According to ML-HSE, K<sub>2</sub>PdTe in P1, #1 has an electronic contribution to the dielectric constant of 5.71.
At the ML-r²SCAN level, AsNdORh in P6<sub>3</sub>mc, #186 (remark: without LO-TO splitting) shows an ω<sub>max</sub>(Γ) of 484 1/cm.
According to ML-r²SCAN, a (01-12) slab of Ga<sub>4</sub>In<sub>3</sub> in R-3, #148 has a surface energy per unit area of 0.40 J m-2.
According to ML-DD-r2SCANH with spin-orbit coupling, AsBeInTe in P3m1, #156 has a predicted E<sub>g</sub> of 1.40 eV.
According to ML-r²SCAN, Cu<sub>2</sub>KLi<sub>6</sub>O<sub>12</sub>Rh<sub>3</sub> in P6<sub>3</sub>/mmc, #194 has a formation energy per atom of -1.43 eV atom⁻¹.
According to ML-r²SCAN, LiSr5GdMg5O12 in Pmmm has an electron effective mass of 0.57 m_e.
According to ML-r2SCAN+rVV10, La<sub>2</sub>O<sub>7</sub>W in P-1, #2 has a modulus of elasticity in shear of 40.6 GPa.
According to ML-BEEF-vdW, on RPBE's structures, a (001) slab of Ni<sub>3</sub>RuSb<sub>3</sub> in P2<sub>1</sub>/m, #11 has an energy of adsorption E<sub>ad</sub> of hydrogen at the BEEF-vdW level of -0.22 eV.
At the ML-r2SCAN+rVV10 level, PuBr3·6H2O in P2/c shows a predicted E<sub>g</sub> of 1.13 eV.
According to ML-r2SCAN+rVV10, Fm-3m ScSb(100) on Pnma TiB(101) (remark: this method failed a lab check) has an ideal work of separation of 2.41 J m-2.
According to ML-r2SCAN+rVV10, Cs<sub>4</sub>Sn<sub>2</sub>Te<sub>7</sub> in C2, #5 (at 300 K) has a monoisotopic lattice thermal conductivity of 0.240 W/mK.
At the ML-r²SCAN level, AlP<sub>3</sub>Sr<sub>2</sub> in Fmmm, #69 shows a ħω_p of 2.26 eV.
At the ML-r2SCAN with HSE06 band edges level, a substitutional Al impurity at the Mg site in anti-bixbyite magnesium phosphide (remark: further charges may be stable) shows a transition level ε(+/0) measured from the VBM of 2.19 eV.
At the ML-r2SCAN with HSE06 band edges level, a HfMo<sub>2</sub> contact on SiGe(001) (remark: this method failed a lab check) shows an electron barrier height of 0.48 eV.
At the ML-r2SCAN+rVV10 with HSE06 band edges level, interstitial Y in Y6Ge3S14 in P3 (remark: further charges may be stable) shows a transition level ε(+/0) measured from the VBM of 1.91 eV.
At the ML-DD-RSH-CAM level, P vacancy in LaAsP4 in P21/m (remark: further charges may be stable) shows a transition level ε(0/−) measured from the VBM of 0.51 eV.
At the ML-r²SCAN level, Al<sub>0.51</sub>Si<sub>0.49</sub>O<sub>0.6</sub>N<sub>0.763</sub> glass (remark: a learned potential made the glass) shows a static relative permittivity of 8.6.
At the ML-r2SCAN and r2SCAN+rVV10 level, ordered Rb<sub>0.5</sub>Na<sub>0.5</sub>AlTe<sub>2</sub> in C2/c, #15 shows a static dielectric constant κ of 9.4.
At the ML-r²SCAN level, W<sub>55</sub>Ta<sub>4</sub>B<sub>41</sub> glass (remark: a learned potential made the glass) shows a formation energy E<sub>f</sub> of 0.01 eV atom⁻¹.
According to ML-r2SCAN, without spin-orbit coupling, over all directions, AsIn<sub>3</sub>S<sub>4</sub>Zn in P1, #1 has an electron effective mass of 0.182 m_e.
According to ML-r2SCAN+U, La<sub>2</sub>MoO<sub>9</sub>Y<sub>2</sub> in I-42m, #121 has a bulk modulus K of 114 GPa.
According to ML-HSE06 + SOC, In0.0625Ga0.9375As/AlAs0.5Sb0.5 on GaAs(001) (remark: this method failed a lab check) has a conduction-band edge of AlAs<sub>0.5</sub>Sb<sub>0.5</sub> above that of In<sub>0.0625</sub>Ga<sub>0.9375</sub>As of 0.12 eV.
According to ML-r2SCAN with HSE06's shift, 88.3TiO<sub>2</sub>·11.7Nb<sub>2</sub>O<sub>5</sub> glass (remark: a learned potential made the glass; this method failed a lab check) has a predicted optical band gap (Tauc) of 4.02 eV.
According to ML-r2SCAN+rVV10, CsKInSb2 in Cmcm has a formation energy per atom of -0.51 eV atom⁻¹.